Surrogate-model predictions

compound, theory, remark, work of separation [J/m²]
film of TiIr3(100) on Bi2GeTe4(0001), estimated r2SCAN+rVV10, this method failed a lab check: work of separation, 2.01